Rough figures, taken from calculations and perturbed at random

Formula	Space group	Case	Method	Remark	Result
m-HfO2	-	pair made of carbon substituting for oxygen and lutetium substituting for hafnium	approximate DFT-HSE06	-	association energy for (C_O–Lu_Hf)^3+ from C_O^4+ + Lu_Hf^1- (energy cost of separating the pair) 0.98 eV
quartz (SiO2)	P3221, No. 154	pair made of carbon substituting for oxygen and sulfur substituting for oxygen	approximate DFT-HSE06	-	association energy for neutral pair from neutral constituents (energy cost of separating the pair) 0.52 eV
4H-SiC	-	pair made of fluorine substituting for carbon and a silicon-on-carbon antisite	approximate DFT-HSE06	-	association energy for (F_C–Si_C)^3+ from F_C^3+ + Si_C^0 (energy cost of separating the pair) 0.12 eV
bixbyite In2O3	-	pair made of aluminum substituting for indium and magnesium substituting for indium	approximate DFT-HSE06	the host may rearrange around Al_In–Mg_In(+1); the host may rearrange around Al_In–Mg_In(+2)	(2+/1+) CTL above the VBM 0.57 eV
ZrO2	P42/nmc	Si migration by the interstitial mechanism, tetragonal, charge +4	approximate DFT-r2SCAN	The lowest form's or the saddle's largest moves, in the smaller cell and then in HSE06, add up to over 0.8 Å, so HSE06's value is less sure	energy barrier for three-dimensional migration 2.23 eV
zincite (ZnO)	-	pair made of indium substituting for zinc and an interstitial hydrogen atom	approximate DFT-HSE06	-	association energy for (In_Zn–H_i)^2+ from In_Zn^1+ + H_i^1+ (energy cost of separating the pair) -0.29 eV
HfZrO4	Pc, No. 7	pair made of an oxygen vacancy defect and an interstitial hydrogen atom, an ordered alloy	approximate DFT-HSE06	the atom fills the vacancy	association energy for E_F = E_v + E_g/2 (energy cost of separating the pair) 0.46 eV
wurtzite AlN	P63mc, No. 186	pair made of an interstitial hydrogen atom and an interstitial hydrogen atom	approximate DFT-HSE06	-	association energy for E_F = E_v + E_g/2 (energy cost of separating the pair) 0.94 eV
beta-Ga2O3	C2/m, No. 12	pair made of sulfur substituting for oxygen and silicon substituting for gallium	approximate DFT-HSE06	S_O–Si_Ga(+7) may not be converged; the host may rearrange around S_O–Si_Ga(+7); S_O(+4) may not be converged; the host may rearrange around S_O(+4)	association energy for Fermi level at the host's own trapped hole's level (energy cost of separating the pair) -1.65 eV
α-quartz GeO2	-	pair made of silicon substituting for germanium and yttrium substituting for germanium	approximate DFT-HSE06	Si_Ge–Y_Ge can rearrange into a lower defect; Y_Ge can rearrange into a lower defect	association energy for (Si_Ge–Y_Ge)^0 from Si_Ge^0 + Y_Ge^0 (energy cost of separating the pair) 0.13 eV
wurtzite GaN	P63mc, No. 186	pair made of scandium substituting for gallium and the nitrogen self-interstitial	approximate DFT-HSE06	-	(1+/0) CTL above the VBM 1.13 eV
theta-Al2O3	-	pair made of nitrogen substituting for oxygen and an oxygen vacancy defect	approximate DFT-HSE06	a lower state of N_O–v_O(+2) may be missing	association energy for (N_O–Vac_O)^2+ from N_O^0 + Vac_O^2+ (energy cost of separating the pair) 0.41 eV
hafnon (HfSiO4)	-	pair made of fluorine substituting for oxygen and an oxygen vacancy defect	approximate DFT-HSE06	the host may rearrange around F_O(-1)	association energy for (F_O–Vac_O)^2- from F_O^1- + Vac_O^1- (energy cost of separating the pair) -0.12 eV
diamond cubic Si	Fd-3m, No. 227	pair made of substitutional arsenic and substitutional carbon	approximate DFT-HSE06	-	association energy for neutral pair from neutral constituents (energy cost of separating the pair) 0.06 eV